# Estimates from a network trained on simulations for known or invented materials (not calculations)

At the ML-r2SCAN meta-GGA level, TaZr₂La₃P₆ (space group C2/m, No. 12) shows a ΔE_f of -1.49 eV atom⁻¹.

At the ML-r²SCAN+rVV10 level, LiBaPb11 (space group C2/m) shows a ΔE_f of -0.17 eV atom⁻¹.